Surrogate-model predictions

According to ML-estimated HSE06, Li substituting for Al and a single Co interstitial side by side in alpha-Al2O3 (space group R-3c) (remark: shallow levels aren't counted) has a thermodynamic +1/0 level above the valence band of 1.78 eV. At the estimated HSE06 level, Ag on Si's site next to B on Si's site in Si-I (remark: shallow levels aren't counted) shows a transition level above valence band (0/-1) of 0.54 eV. At the ML-HSE06 level, substitutional Lu on the Hf site and the F_O substitutional defect side by side in ferroelectric orthorhombic HfO2 (remark: shallow levels aren't counted) shows a thermodynamic charge transition level (0/-2) from the valence band of 5.62 eV.